Output of a DFT surrogate for materials that may not exist:

crystal & symmetry & case & theory & remark & result \\
\hline
Al (111) on CuAl2-type Mo$_2$B (101) & - & - & ML-r2SCAN+rVV10 & this method failed a lab check & interface separation energy 3.85 J m-2 \\
MgTiPd$_2$ intermetallic & P4/mmm & (110) surface plane & ML-r²SCAN & - & surface energy 1.42 J m-2 \\
Sr3Ir2C & C2/c & (010) surface & ML-r²SCAN & - & vacuum work function 2.53 eV \\
junction between In$_{0.75}$Al$_{0.25}$P$_{0.9375}$Sb$_{0.0625}$ and GaAs$_{1-x}$P$_x$ (x = 0.5625), pseudomorphic on GaAs(001) & - & - & ML-HSE06 + spin-orbit coupling & this method failed a lab check & conduction band step from In$_{0.75}$Al$_{0.25}$P$_{0.9375}$Sb$_{0.0625}$ to GaAs$_{0.4375}$P$_{0.5625}$ 0.12 eV \\
Cs$_4$(CN)I$_3$(110) surface & Cm & - & ML-BEEF-vdW, on RPBE's structures & - & BEEF-vdW oxygen adsorption energy E$_{ads}$ 1.51 eV \\
Pm-3m Ca3SnO(100) on Fm-3m SrSe(100) & - & - & ML-r2SCAN+rVV10 with HSE06 band edges & - & valence band step from SrSe to Ca$_3$SnO 3.53 eV \\
Os$_2$ZrSn intermetallic & Fm$\bar{3}$m & - & ML-r²SCAN & - & electronic dielectric constant 24.8 \\
WB on CdSe(000-1) & - & - & ML-r²SCAN & - & interfacial energy σ 1.84 J m-2 \\